Estimates for ideal, clean interfaces

- InTe(100) [Fm3̄m] on a MgB₂(101̄1) [P6/mmm] substrate: ML-predicted r2SCAN+rVV10 interface separation energy 1.32 J m-2
- Co₂MnSi(110) [Fm3̄m] on a GaAs(110) [F4̄3m] substrate: ML-predicted r2SCAN+rVV10 (remark: this method failed a lab check: work of separation) interface separation energy 2.21 J m-2
- ZrB₁₂(100) [Fm3̄m] on a CoPt(100) [P4/mmm] substrate: ML-predicted r2SCAN+rVV10 interface separation energy 4.87 J m-2
- RuAl(110) [Pm3̄m] on a Ti(101̄0) [P6₃/mmc] substrate: ML-predicted r2SCAN+rVV10 interface separation energy 4.79 J m-2
- MoB(001) [I4₁/amd] on an As₂S₃(010) [P2₁/c] substrate: ML-predicted r2SCAN+rVV10 (remark: this method failed a lab check: work of separation) interface separation energy 1.2 J m-2
- P63/mmc Ru(10-10) on P-3m1 PdTe2(0001): ML-predicted r2SCAN+rVV10 interface separation energy 2.62 J m-2
- TiTe₂(0001) [P3̄m1] on a TaB(010) [Cmcm] substrate: ML-predicted r2SCAN+rVV10 interface separation energy 2.23 J m-2
- Ti₂O(0001) [P3̄m1] on an YTaO₄(001) [P2/c] substrate: ML-predicted r2SCAN+rVV10 (remark: this method failed a lab check: work of separation) interface separation energy 2.86 J m-2
- Tl(101̄1) [P6₃/mmc] on a SrSe(100) [Fm3̄m] substrate: ML-predicted r2SCAN+rVV10 (remark: this method failed a lab check: work of separation) interface separation energy 0.48 J m-2
- TaN(100) [Fm3̄m] on a NaRhO₂(101̄4) [R3̄m] substrate: ML-predicted r2SCAN+rVV10 (remark: this method failed a lab check: work of separation) interface separation energy 2.9 J m-2
- P-6m2 NbN(10-11) on P6/mmm BaAg5(0001): ML-predicted r2SCAN+rVV10 interface separation energy 2.33 J m-2
- Ba₂Nb₅O₉(001) [P4/mmm] on a V₈N(100) [P4₂/mnm] substrate: ML-predicted r2SCAN+rVV10 interface separation energy 2.7 J m-2